Estimated by a model fitted to DFT

surrogate r2SCAN+rVV10 run on AlP(110)/CaS(100) interface finished: work of separation (WoS) = 0.4 J m-2